Estimates, from a fitted model

Columns: ML-estimated lattice constant a [Å]; ML-estimated indentation hardness [HV]; ML-estimated atomic volume [Å³/atom]
Cr0.94Mn0.06Cl3 (R-3) = 7.01 232 22
tetragonal Ho₂PC₂ (I4/mmm) = 4.179 660 16.4
tetragonal AuCuHgSnSe₄ (I4̄) = 6.092 126 25
CGdH3O7S (P41) = 7.03 302 10.7
tetragonal Sc₂CoB₂Pd₅ (P4/mbm) = 9.17 692 13.4
hexagonal Ba₃SmTi₂O₉ (P6₃/mmc) = 6.055 751 15.3
CoYZn2O5 (P4/mmm) = 3.623 838 11.3
cubic LaSi₁₂Pt₄ (Im3̄) = 7.99 1045 16.5
hexagonal Ho₃CoInS₇ (P6₃) = 9.79 437 21
rhombohedral Li₅Eu₂Sn₄ (R3̄m) = 4.580 222 23
tetragonal LiCeO₂ (I4₁/amd) = 4.508 627 13.3
tetragonal Mn₃Ba₂Si₅ (P4/mnc) = 5.861 604 20
cubic CdGa₃Ni₃ (Ia3̄d) = 8.57 656 14.3
cubic Na₆PdBr₈ (Fm3̄m) = 10.06 59 28
rhombohedral P₂LuHRh₂ (R3m) = 6.268 687 13.5
trigonal Cu₀.₀₃₆Fe₀.₁₄₄HfSe₂ (P3̄m1) = 4.254 289 24
Al2Ru3Ge (P63/mmc) = 4.463 741 13.6
CsCd4P3 (P4/mmm) = 4.327 234 26
cubic Ni₂MgSi (Fm3̄m) = 5.893 399 12.0
Rb3Ce3As (I4132) = 13.55 82 46
tetragonal Sr₈Sb₄H₂O (I4/mmm) = 4.948 275 29
tetragonal Cs₆OI₄ (P4/mnc) = 11.37 57 47
RbHgH3 (Pm-3m) = 5.156 110 18.5
rhombohedral RbH₆Os (R3̄) = 9.40 158 12.8
tetragonal Al₂Co₅P (I4/mcm) = 6.59 845 11.5
Ni2Mn1.34Sb0.66 (I4/mmm) = 4.756 348 13.8
tetragonal ZnInGaTe₄ (I4̄) = 6.045 212 31
tetragonal Si₂Pd (I4/mmm) = 4.993 829 15.3
Cs4CaCu3F12 (R-3m) = 7.13 251 17.4
In5Cu2 (P4/mbm) = 9.03 230 21
tetragonal Li₅RbTe₃ (P4₂/mnm) = 6.129 127 27
hexagonal Hf₂V₃Ru (P6₃/mmc) = 5.616 743 16.4